Approximate values: calculated results with some random noise added.

For sample 22 of the contact of amorphous Ti₀.₅₀Si₀.₅₀ on silicon with Si replaced by Ga at plane 2, site 3 (4 Si neighbours), the segregation energy relative to the bulk expected from approximate r2SCAN (VASP, relaxed, k points: 4) is -0.23 eV.
If approximate HSE06 (VASP, unrelaxed) is used for sample 1 of the contact of amorphous Pt₀.₅₀Si₀.₅₀ on silicon with Si replaced by Se at plane 1, site 1 (4 Si neighbours), the resulting segregation energy relative to the bulk is -1.4 eV.
According to approximate r2SCAN (VASP, relaxed, spin orbit: False), the segregation energy relative to the bulk for a-Ti₀.₃₃(Si,Ge)0.67/Si₀.₅Ge₀.₅ contact sample 3 with In incorporated on Ge site 3 (layer 1, neighbouring atoms: 2 Ti, 1 Ge, 2 Si) equals -1.3 eV.
Approximate HSE06 (Ansatz, unrelaxed) puts the segregation energy relative to the bulk for Al replacing Si in the amorphous Ti₀.₅₀(Si,Ge)0.50 contact film on Si₀.₅Ge₀.₅ (site 11, 7 Ti and 3 Si neighbors, wide sample 3) at about -0.8 eV.
Modelling Sn for Si in plane 4 (site 1, with 4 Si as neighbours) at a contact of amorphous Mo0.33Si0.67 on Si, sample 3 with approximate r2SCAN (VASP, relaxed, force limit: 0.01, spin orbit: False), one finds that the segregation energy relative to the bulk is 0.2 eV.
The table lists the approximate r2SCAN (VASP, relaxed) segregation energy relative to the bulk for In substituting for Si in the amorphous Ti₀.₅₀(Si,Ge)0.50 film of a contact to Si₀.₅Ge₀.₅ (sample 4, site 8, 6 Ti and 2 Si neighbors) as about -0.05 eV.
At the approximate r2SCAN (Ansatz, on VASP's structure, k points: 4) level, the segregation energy relative to the bulk for Ga for Si in plane 2 (site 2, with 2 Ge and 2 Si as neighbours) at a contact of amorphous Ni0.50(Si,Ge)0.50 on Si0.5Ge0.5, sample 1 is about -0.31 eV.
Entry for Sn_Si on the film side of the a-Ti₀.₆₂Si₀.₃₈/Si contact (sample 2, site 9, coordinated by 8 Ti): approximate r2SCAN (VASP, relaxed) segregation energy relative to the bulk = 0.38 eV.
If you need the segregation energy relative to the bulk for Sb for Ge in the film (site 3, with 1 Ti and 3 Ge as neighbours) at a contact of amorphous Ti0.50(Si,Ge)0.50 on Si0.5Ge0.5, sample 11, approximate r2SCAN (VASP, unrelaxed, k points: 4, spin orbit: False) gives about -1.9 eV.
Note that the approximate r2SCAN (VASP, relaxed, spin orbit: False) segregation energy relative to the bulk for a-Ti₀.₅₀(Si,Ge)0.50/Si₀.₅Ge₀.₅ (contact sample 10, dopant: Sb on Ge, plane 4, site 3, NN: 2 Ge, 2 Si) is -0.9 eV.
We report the approximate r2SCAN (VASP, relaxed, force limit: 0.01) segregation energy relative to the bulk for substitutional Se on Si site 9 (5 Ti and 1 Si neighbors) in the film of the amorphous Ti₀.₅₀Si₀.₅₀/Si contact (sample 10) as -1.79 eV.
With approximate HSE06 + spin-orbit coupling, the segregation energy relative to the bulk for the Al dopant occupying Si site 1 in plane 1 of an amorphous Ti₀.₅₀Si₀.₅₀ contact to Si (1 Ti and 4 Si nearest neighbors, sample 23) is about -1.23 eV.
Approximate HSE06 (Ansatz, unrelaxed) puts the segregation energy relative to the bulk for a-Ti₀.₅₀(Si,Ge)0.50/Si₀.₅Ge₀.₅ (contact sample 3, dopant: B on Ge, plane 3, site 3, NN: 2 Ge, 2 Si) at -0.21 eV.
